Estimated by a model fitted to DFT

R-3c TeO3(11-20) on Fd-3m Si(111) by estimated r2SCAN+rVV10 -> work of interfacial separation 4.51 J/m^2
LaNi$_2$(100) [Fd$\bar{3}$m] on a SrTe(100) [Fm$\bar{3}$m] substrate by estimated r2SCAN+rVV10 (remark: this method failed a lab check: work of separation) -> work of interfacial separation 0.94 J/m^2
Pa(110) [I4/mmm] on a Pr$_2$O$_2$Te(103) [I4/mmm] substrate by estimated r2SCAN+rVV10 (remark: this method failed a lab check: work of separation) -> work of interfacial separation 2.22 J/m^2
Mg(10$\bar{1}$1) [P6$_3$/mmc] on a Sb$_2$Te(0001) [P$\bar{3}$m1] substrate by estimated r2SCAN+rVV10 -> work of interfacial separation 0.73 J/m^2